Ti4Al3Si21W8 (C2/m, no. 12) by ML-r2SCAN meta-GGA => shear modulus 161 GPa